a-Al₂O₃-MgO-SiO₂ (32.8 mol% MgO and 10.9 mol% SiO₂, balance Al₂O₃) by ML-HSE06 (remark: a learned potential made the glass) => predicted gap with tail states 5.06 eV